# Learned estimates of DFT results (not calculations)

According to ML-r2SCAN, a ZrGa2/c-BN (110) Schottky junction has an interfacial energy of 3.2 J/m2. According to ML-r2SCAN, HfOs on BeTe(001) has an interfacial energy of 1.3 J/m2.